| compound | functional | remark | work of separation [J m⁻²] |
|---|---|---|---|
| In(101)/HfMo₂(111) junction | ML-r²SCAN+rVV10 | this method failed a lab check | 3.32 |